Estimates, from a fitted model

Columns: ML-estimated coefficient of thermal conductivity [W/(cm K)]; ML-estimated volume per atom [Å³]
K₂Mg₅As₄ | 0.0331, 25.4
AsAuO₄ | 0.070, 15.01
NbCu₃Se₀.₀₆O₃.₉₄ | 0.0153, 12.60
Sr₀.₈₃Be₀.₁₇S | 0.0298, 24.6
NaDy₂Cl₇ | 0.0090, 25.8
Eu0.99O3ScY0.01 | 0.0467, 12.57
B₂Ge₄SO₁₀ | 0.0419, 14.28
BaSc₂S₄ | 0.0203, 22.8
NbP0.2422C0.7268 | 0.335, 12.30
YPS | 0.0351, 19.60
NdRhSb | 0.073, 22.1
Ti₅Sn₃Se | 0.0278, 18.44
AuO (space group #225) | 0.076, 14.39
Cs₃Nd₂Br₃NCl₃ | 0.00463, 33.7
Ta₂PdO₆ | 0.070, 11.83
Ca₆In₅K₃P₁₀ | 0.0223, 25.6
BeAl1.99Cr0.01O4 | 0.312, 8.13
K4Be3Cr2Br2O7 | 0.0244, 16.51
GePSe₃ (space group #14) | 0.0197, 25.2
NaAl₅Te₈ | 0.0135, 31.5
Mg₄F | 0.51, 18.85
Sr₉Al₅Ga₄Sb₁₅ | 0.0142, 30.2
EuNi2As1.63P0.37 | 0.137, 16.23
Si₁.₁₄C₁.₈₆N₃.₇₁O₀.₂₂ (space group #227) | 0.122, 16.75